Q: What does ML-r2SCAN+rVV10 give for the HfTeSe4 homobilayer (remark: this method failed a lab check)?
A: The work of separation is 0.276 J/m².

Q: What does ML-r2SCAN+rVV10 give for the CaHBr homobilayer (remark: this method failed a lab check)?
A: The work of separation is 0.278 J/m².

Task: estimate the ML-r2SCAN+rVV10 result for the Zr2SITe2 homobilayer (remark: this method failed a lab check).
Answer: work of separation 0.294 J/m²

Task: estimate the ML-r2SCAN+rVV10 result for bilayer ScHI2 (remark: this method failed a lab check).
Answer: work of separation 0.214 J/m²

Task: estimate the ML-r2SCAN+rVV10 result for bilayer TcCl3 (remark: this method failed a lab check).
Answer: work of separation 0.226 J/m²

Task: estimate the ML-r2SCAN+rVV10 result for bilayer ReI3 (remark: this method failed a lab check).
Answer: work of separation 0.235 J/m²

Task: estimate the ML-r2SCAN+rVV10 result for bilayer Pb3As2S6 (remark: this method failed a lab check).
Answer: work of separation 0.346 J/m²

Q: What does ML-r2SCAN+rVV10 give for the VF4 homobilayer (remark: this method failed a lab check)?
A: The work of separation is 0.268 J/m².

Task: estimate the ML-r2SCAN+rVV10 result for the Hf5P2Te4 homobilayer (remark: this method failed a lab check).
Answer: work of separation 0.379 J/m²

Q: What does ML-r2SCAN+rVV10 give for the ThNBr homobilayer (remark: this method failed a lab check)?
A: The work of separation is 0.368 J/m².

Q: What does ML-r2SCAN+rVV10 give for the CrAsSe3 homobilayer (remark: this method failed a lab check)?
A: The work of separation is 0.307 J/m².

Task: estimate the ML-r2SCAN+rVV10 result for bilayer Ti2AsSe2 (remark: this method failed a lab check).
Answer: work of separation 0.373 J/m²

Task: estimate the ML-r2SCAN+rVV10 result for the NbOBr2 homobilayer (remark: this method failed a lab check).
Answer: work of separation 0.226 J/m²

Q: What does ML-r2SCAN+rVV10 give for the HfZrS6 homobilayer (remark: this method failed a lab check)?
A: The work of separation is 0.325 J/m².

Q: What does ML-r2SCAN+rVV10 give for the HfTe3 homobilayer (remark: this method failed a lab check)?
A: The work of separation is 0.381 J/m².

Q: What does ML-r2SCAN+rVV10 give for the FeGeS homobilayer (remark: this method failed a lab check)?
A: The work of separation is 0.429 J/m².